{"formula": "amorphous Mg38Hf28Ge27N7 oxide", "xc": "ML-r²SCAN+rVV10", "remark": "a learned potential made the glass", "E_form [eV per atom]": -2.80}
{"formula": "La2MgIn3", "sg": "Cm", "xc": "ML-r²SCAN+rVV10", "bulk modulus [GPa]": 54}